Estimates for ideal, clean interfaces

compound  method  remark  result
ZrRu(100) [Pm3̄m]/yttrium disilicide (101) [I4₁/amd] stack  ML-estimated r2SCAN+rVV10  -  separation work 4.68 J/m2
Ag(111) on Al2SiO5(001) (andalusite structure)  ML-estimated r2SCAN+rVV10  this method failed a lab check: a work of adhesion's change between two substrates  ideal work of separation (W_sep) 0.64 J/m2
film of thallium(0001) on tetragonal zirconia-type zirconia(001)  ML-estimated r2SCAN+rVV10  this method failed a lab check: a work of adhesion's change between two substrates  ideal work of separation (W_sep) 0.47 J/m2
Fm-3m TaC(100) on Pm-3n Nb3Au(110)  ML-estimated r2SCAN+rVV10  -  separation work 3.54 J/m2
Pm-3m RuAl(111) on Fm-3m Cu(110)  ML-estimated r2SCAN+rVV10  -  separation work 4.41 J/m2
film of gold(111) on dititanium nitride (101)  ML-estimated r2SCAN+rVV10  this method has passed no lab check, and failed one on pairs that react  ideal work of separation (W_sep) 3.04 J/m2
Nb₃Si₂(111) [P4/mbm]/tin dioxide (101) [P4₂/mnm] stack  ML-estimated r2SCAN+rVV10  this method failed a lab check: work of separation  separation work 3.48 J/m2
TiAlN₂(110) [P4/mmm] [rock salt (100)]/titanium aluminide (001) [P4/mmm] stack  ML-estimated r2SCAN+rVV10  -  separation work 2.97 J/m2
P42/mnm IrO2(110) on Im-3m Cr(100)  ML-estimated r2SCAN+rVV10  -  separation work 4.59 J/m2
aluminum(110) [Fm3̄m]/manganese arsenide (101̄1) [P6₃/mmc] stack  ML-estimated r2SCAN+rVV10  -  separation work 1.89 J/m2
Fm-3m Ag(110) on P42/mnm Ti2N(111)  ML-estimated r2SCAN+rVV10  -  separation work 2.53 J/m2
platinum(111) [Fm3̄m]/Y₅Si₃(0001) [P6₃/mcm] stack  ML-estimated r2SCAN+rVV10  -  separation work 4.06 J/m2